Predictions of a model fitted to DFT.

Re₂₄Y₅ (I4̄3m) by ML-r²SCAN => B/G 2.74
Rb3Cd3Bi3Sb2O12 (P-1) by ML-r²SCAN => frequency of the strongest IR mode 417 1/cm
La4Al2O9 (P21/c) by ML-r²SCAN => electronic polarizability volume 25.6 Å³ per formula unit
KBa5Hf5NbO18 (Pmmm) by ML-r²SCAN shifted to the HSE06 gap => photon energy at which the direct absorption coefficient reaches 10 μm⁻¹ 4.97 eV
LiGe (I41/a) by ML-r²SCAN => constant-volume specific heat capacity at 298 K 0.576 J/g·K
Cu₂Si (Cm) by ML-r²SCAN => reflectance at 450 nm 62.3 %
cubic ThN (111)/cubic PbS (110) contact by ML-r²SCAN+rVV10 with HSE06 band edges (remark: this method failed a lab check) => E_F − E_v at the interface 0.63 eV
HoHf2ScSb3Pd (P4/nmm) by ML-r²SCAN => ε_2 at 2 eV excluding the intraband (Drude) term 15.1
Ga7AlP8 (F-43m), interstitial P by ML-HSE06 (remark: further charges may be stable) => (0/-) level's depth below the conduction band minimum 0.99 eV
BiPd₆Mg₅ (Cmmm) by ML-r²SCAN => ν 0.391
Sr₂Se₃ZnIn₄ (P422) by ML-r²SCAN => cohesive energy (E_coh) 3.15 eV/atom
IrHf₅HoO₇ (I4/mmm) by ML-r²SCAN (remark: 4f moments left out) => mean-field ordering temperature 74 K
Fe₂La₂BaO₇ (I4mm) by ML-r²SCAN+U => electron mass m* in the basal (ab) plane 14.5 m_0
Ti₁₀Si₃Bi₃ (P3̄m1) by ML-r²SCAN => SOC-corrected formation energy -0.41 eV/atom
C₈H₁₄N₄S (P1̄) by ML-r²SCAN+rVV10 => m_e* (DOS) 7.1 m_0
CrCoY₂O₆ (P2₁/c) by ML-r²SCAN+U => elastic modulus c66 121.3 GPa